formula, symmetry, case, theory, remark, result
a-HfSiO4 covered by Ba3Au, -, -, ML-DFT-r2SCAN, a learned potential made the glass; this method failed a lab check, effective metal work function 3.63 eV
Ge4SeS3, P-1, interstitial S, ML-r2SCAN+rVV10 with HSE06 band edges, further charges may be stable, transition level ε(+/0) measured from the VBM 0.21 eV
PbTiO3/BaTiO3 on K0.5Ag0.5Nb0.75Sb0.25O3(001), -, -, an ML model of a dielectric-dependent hybrid with spin–orbit coupling, this method failed a lab check, VBM of PbTiO3 relative to BaTiO3 0.85 eV
a-Te0.68S0.23Ge0.09, -, -, ML-r2SCAN+rVV10, a learned potential made the glass, energy of formation from the elements 0.04 eV/atom